Ru3Tc9Co3Ta (space group R3, #146) by ML-r²SCAN → shear modulus 109 GPa
Ge/Ga0.9375Al0.0625As heterojunction grown on HgSe(110) by ML-HSE06 + spin-orbit coupling (remark: this method failed a lab check) → hole barrier from the first layer into the second 0.48 eV
a-GaGeS (atomic ratio Ga:Ge:S = 13:12:75) by an ML model of a learned potential → density 2.50 g/cm³
AlCoMnNb (space group F-43m, #216), at 300 K by ML-r²SCAN → isotopically pure lattice thermal conductivity 44 W/(m K)
SnPt6Cr (space group P4/mmm, #123) by ML-r²SCAN → shear modulus 71 GPa
Pd2Ge/CdTe(001) Schottky junction by ML-r²SCAN → interface energy 0.85 J/m²
TiW(111) [bcc (111)] deposited on rhombohedral InSe(0001) by ML-r2SCAN+rVV10 (remark: this method failed a lab check) → work of separation 2.51 J/m²
Ca5Y6GaSn2Ru5 (space group C2), (100) surface by ML-r²SCAN → work function 2.77 eV
AlSnO2Cl (space group I4mm, #107) by ML-HSE06+D3 → predicted band gap 3.59 eV
HgMgS2 (space group P-4m2, #115) by ML-r²SCAN → mean electron mass 0.191 electron masses
Cr3GaTe6 (space group P-31m, #162) by ML-r²SCAN → shear modulus 21.4 GPa
Pt3TaTi2 (space group Imma, #74), (013) slab by ML-r²SCAN → work function 4.38 eV
C7H4BrN (space group Pm, #6), (10-1) slab by ML-r2SCAN+rVV10 → ionization potential 5.70 eV
WAl5O9 (space group Pn-3m, #224) by ML-r²SCAN → mean electron mass 0.48 electron masses
TiMn4W3 (space group P-1), (-212) surface by ML-GGA-PBEsol → work function 4.74 eV
Ti9Si7NiRh4 (space group P4/m, #83), neutral Vac_Rh, Rh-rich by ML-r²SCAN → defect formation energy 2.73 eV
Zn3(PO4)2 (space group Aea2), at 300 K by ML-r²SCAN → isotopically pure lattice thermal conductivity 2.20 W/(m K)
a-SnGeS (atomic ratio Sn:Ge:S = 31:19:50) by ML-r2SCAN+rVV10 (remark: a learned potential made the glass) → formation energy -0.28 eV/atom
K3AuO2 (space group R-3c) by ML-r²SCAN (remark: without LO-TO splitting) → top optical phonon 569 cm⁻¹
GaF3(01-12)/Ba2NF(10-11) by ML-r2SCAN+rVV10 with HSE06 band edges → valence offset (film less substrate) -6.31 eV
TaSn2 on BeTe(110) by ML-r2SCAN with HSE06 band edges (remark: this method failed a lab check) → electron barrier 1.87 eV
Y2GaSbO7 (space group Imma), Sb migration by the interstitial mechanism, charge: 2, path: the easiest by ML-r2SCAN on a learned potential's paths → migration barrier 1.25 eV
Zn8GeSi7P4As12 (space group P1, #1) by ML-r2SCANh → predicted band gap 1.84 eV
ThTe2Se12Br8 (space group Pmc2_1, #26) by ML-r2SCAN+rVV10 → hole mass 3.8 m_e